Estimated by a model fitted to DFT

orthorhombic Zr2Se (110) grown on monoclinic ZrS3 (001)
functional: ML-r2SCAN+rVV10
remark: this method failed a lab check: work of separation
W_sep: 2.72 J m-2

Fddd RuAl2(001) on Ibam SiS2(010)
functional: ML-r2SCAN+rVV10
W_sep: 0.47 J m-2

cubic ZrRh3 (110) grown on rock-salt LiF (100)
functional: ML-r2SCAN+rVV10
remark: this method failed a lab check: work of separation
W_sep: 0.87 J m-2

tetragonal Mo5Si3 (100) grown on tetragonal Ta2Si (101)
functional: ML-r2SCAN+rVV10
W_sep: 4.55 J m-2